Machine-learning estimates, not calculations

Q: What does ML-predicted r2SCAN+rVV10 give for a film of CuZn(110) on NaTaO3(001) (remark: this method failed a lab check: a work of adhesion's change between two substrates)?
A: The work of separation is 0.8 J/m².

Q: What does ML-predicted r2SCAN+rVV10 give for a tetragonal NbP(103)/trigonal MgBr2(0001) junction (remark: this method failed a lab check: work of separation)?
A: The work of separation is 0.2 J/m².

Q: What does ML-predicted r2SCAN+rVV10 give for a face-centered cubic Pd(111)/hexagonal Tc(10-11) junction?
A: The work of separation is 5.3 J/m².

Q: What does ML-predicted r2SCAN+rVV10 give for a hexagonal La10Si8O3(10-10)/apatite Ca5P3O12F(10-11) junction (remark: this method failed a lab check: work of separation)?
A: The work of separation is 0.9 J/m².

Task: estimate the ML-predicted r2SCAN+rVV10 result for a tetragonal CsAgO(110)/cubic HfO2(111) junction.
Answer: work of separation 0.4 J/m²

Q: What does ML-predicted r2SCAN+rVV10 give for a hexagonal YB2(10-11)/monoclinic TaSe3(10-2) junction?
A: The work of separation is 1.6 J/m².

Task: estimate the ML-predicted r2SCAN+rVV10 result for an orthorhombic SrCaGe(100)/rhombohedral CdCl2(0001) junction.
Answer: work of separation 0.4 J/m²

Task: estimate the ML-predicted r2SCAN+rVV10 result for R-3m Ti5Al2C3(0001) on I4/mcm CoSn2(101).
Answer: work of separation 3.5 J/m²

Task: estimate the ML-predicted r2SCAN+rVV10 result for a rhombohedral Ga2O3(01-12)/orthorhombic SnWO4(010) junction.
Answer: work of separation 0.8 J/m²

Task: estimate the ML-predicted r2SCAN+rVV10 result for Fd-3m LiGa(110) on Fm-3m SrTe(100) (remark: this method failed a lab check: work of separation).
Answer: work of separation 0.5 J/m²

Task: estimate the ML-predicted r2SCAN+rVV10 result for an orthorhombic Fe3C(010)/B35 CoSn(0001) junction.
Answer: work of separation 4.6 J/m²

Task: estimate the ML-predicted r2SCAN+rVV10 result for P-4m2 Si3Ge(110) [diamond structure (100)] on P4/nmm LaCuOSe(102).
Answer: work of separation 0.8 J/m²

Q: What does ML-predicted r2SCAN+rVV10 give for an orthorhombic BaPdS2(110)/orthorhombic AlInN2(110) [wurtzite (10-10)] junction?
A: The work of separation is 1.1 J/m².

Task: estimate the ML-predicted r2SCAN+rVV10 result for an orthorhombic LiC(011)/tetragonal SrO2(001) junction.
Answer: work of separation 0.8 J/m²

Q: What does ML-predicted r2SCAN+rVV10 give for Fmmm Cs2P3(111) on P63mc CuI(10-10)?
A: The work of separation is 0.3 J/m².

Task: estimate the ML-predicted r2SCAN+rVV10 result for a cubic InP(110)/ferroelectric orthorhombic HfO2(110) junction.
Answer: work of separation 0.9 J/m²